These calculated values have been blurred a little, so none is exact

approximate HSE06 hybrid DFT predicts that a carbon–gallium defect pair (C_Al–Ga_Al) in α-alumina has a transition level below conduction band (+3/+2) of 7.49 eV.
approximate HSE06 hybrid DFT gives Si on Hf's site next to interstitial O in monoclinic HfO2 [P21/c] a binding energy (positive if they attract) (Si_Hf(0) + O_i(+2) → Si_Hf–O_i(+2)) of 0.77 eV.